Properties predicted by machine learning:

[ML-r2SCAN] Ge₃NiPt₄ (space group R3): cohesive energy with spin-orbit coupling = 4.87 eV/atom
[ML-r2SCAN] Al₁₂S₁₉Sr (space group Pmmm): cohesive energy with spin-orbit coupling = 4.46 eV/atom
[ML-r2SCAN] Ga₂Mg₂₄Sn₁₂Zn (space group Cm): cohesive energy with spin-orbit coupling = 2.34 eV/atom
[ML-r2SCAN] PtRh₂Si₂ (space group Cmc2₁): cohesive energy with spin-orbit coupling = 5.72 eV/atom
[ML-r2SCAN] AsMn₂Ni₁₀Sn₃V₆ (space group Pmm2): cohesive energy with spin-orbit coupling = 4.43 eV/atom
[ML-r2SCAN+rVV10] BaAcAgS3 (space group Cmcm): cohesive energy with spin-orbit coupling = 5.01 eV/atom
[ML-r2SCAN] Ac₄Ag₂Ir (space group C2/m): cohesive energy with spin-orbit coupling = 4.07 eV/atom
[ML-r2SCAN+rVV10] AgGaKSe₃Sn (space group P4/mmm): cohesive energy with spin-orbit coupling = 3.22 eV/atom
[ML-r2SCAN] O₆Re₂Sn (space group R3c): cohesive energy with spin-orbit coupling = 5.49 eV/atom
[ML-r2SCAN] In₃LaMgRh (space group Pmma): cohesive energy with spin-orbit coupling = 3.57 eV/atom
[ML-r2SCAN] barium metaniobate (BaNb₂O₆) (space group P4/mmm): cohesive energy with spin-orbit coupling = 6.61 eV/atom
[ML-r2SCAN] Pd4Ag2Au3 (space group C2/m): cohesive energy with spin-orbit coupling = 3.78 eV/atom
[ML-r2SCAN] Co₆IrMg₂ (space group P1): cohesive energy with spin-orbit coupling = 4.19 eV/atom
[ML-r2SCAN] AuLa₃Rh₂ (space group P4/mmm): cohesive energy with spin-orbit coupling = 5.03 eV/atom
[ML-r2SCAN] HfMn₁₄Ta (space group Cmmm): cohesive energy with spin-orbit coupling = 3.70 eV/atom
[ML-r2SCAN] YTa4TiSn2Mo4 (space group Pmmm): cohesive energy with spin-orbit coupling = 5.84 eV/atom
[ML-r2SCAN] K3NaPt2O6 (space group C2/m): cohesive energy with spin-orbit coupling = 3.87 eV/atom
[ML-r2SCAN] Al₁₅Ir₈Nb₅V₄ (space group Pm): cohesive energy with spin-orbit coupling = 5.57 eV/atom
[ML-r2SCAN+rVV10] CaPb₂Se₄Sn (space group C2/c): cohesive energy with spin-orbit coupling = 3.44 eV/atom
[ML-r2SCAN+rVV10] Br₂Cd₃Te₂ (space group Cmcm): cohesive energy with spin-orbit coupling = 2.23 eV/atom
[ML-r2SCAN] Mg2Al8FeNi8 (space group I4/mmm): cohesive energy with spin-orbit coupling = 4.34 eV/atom
[ML-r2SCAN] IrRhScZr (space group F4̄3m): cohesive energy with spin-orbit coupling = 6.31 eV/atom
[ML-r2SCAN] CoMg₈Y₄ (space group Pmm2): cohesive energy with spin-orbit coupling = 2.73 eV/atom
[ML-r2SCAN] La5Y10In3Sb6 (space group I4/mcm): cohesive energy with spin-orbit coupling = 4.41 eV/atom